Estimates for ideal, clean interfaces

1. hexagonal Nb3Se4 (10-10) on tetragonal Sr2ZnN2 (110): ML-estimated r²SCAN+rVV10 (remark: this method failed a lab check: work of separation) work per unit area to separate the interface into two free surfaces 1.61 J/m2
2. SnO (001) covered by Ce (001): ML-estimated r²SCAN+rVV10 (remark: this method failed a lab check: a work of adhesion's change between two substrates) reversible work per unit area to separate the interface into two free surfaces 0.92 J/m2
3. Cmcm Pd3Te2(110) on Pnma IrSi(101): ML-estimated r²SCAN+rVV10 work per unit area to separate the interface into two free surfaces 2.56 J/m2
4. I-42d CuAlSe2(110) on P4mm BaTiO3(110): ML-estimated r²SCAN+rVV10 work per unit area to separate the interface into two free surfaces 1.41 J/m2
5. I4/mcm KInTe2(100) on P-3m1 Ge2Sb2Te5(0001): ML-estimated r²SCAN+rVV10 work per unit area to separate the interface into two free surfaces 0.24 J/m2
6. tetragonal FePt (100) on monoclinic MoO2 (100): ML-estimated r²SCAN+rVV10 work per unit area to separate the interface into two free surfaces 2.17 J/m2
7. Cd(0001) on GeO2(0001) (quartz structure): ML-estimated r²SCAN+rVV10 (remark: this method failed a lab check: a work of adhesion's change between two substrates) reversible work per unit area to separate the interface into two free surfaces 0.42 J/m2
8. t-HfO2 (100) on half-Heusler YNiSb (110): ML-estimated r²SCAN+rVV10 work per unit area to separate the interface into two free surfaces 2.01 J/m2